Machine-learning estimates, not calculations

- diamond cubic Si (No. 227), nearest-neighbor Cr_i–Mn_i pair: ML-estimated HSE06 association energy for neutral pair from neutral constituents (positive means attraction) 0.93 eV